Estimates, from a fitted model

For each compound: ML-estimated enthalpy of formation from the elements [eV/atom]; ML-estimated Debye θ [kelvin]; ML-estimated point of fusion [kelvins]; ML-estimated highest phonon frequency [cm-1]; ML-estimated thermal conductivity [W/m·K]
SC6: 0.17 505 1156 1826 35.0
GdMn0.8Ca0.2O2.968: -3.09 468 2077 657 2.57
sodium tetrafluorobromate: -1.63 220 424 559 0.95
In3Mn2Rb9O16: -1.70 232 1033 758 1.20
sulfur monoxide: -0.85 205 289 947 4.33
Ir3C: -0.01 343 2112 525 28.8
cobalt monofluoride (No. 229): -1.54 361 1342 326 13.7
MgAl2Ni: -0.38 464 1203 380 55
RbPrF4 (P-6): -3.97 296 1236 380 2.08
Rb2GeCl6: -1.66 166 734 343 0.91
Hf6Ge5: -0.79 318 2257 268 7.8
As9Co25: -0.15 354 1248 310 6.4
FeTi2 (No. 227): -0.16 426 1595 311 18.7
Na4CBr2O2: -1.69 253 860 1282 1.43
Bi2LiI7: -0.57 112 662 207 0.402
Ag4Fe3 (C2/m): 0.21 257 1167 231 33.9